formula, method, remark, n-type Schottky barrier height [eV]
"PdCu3(100) (Pm-3m) on a MgO(100) (Fm-3m) substrate, fit 2", ML-r2SCAN+rVV10 with HSE06 band edges, this method failed a lab check, 3.61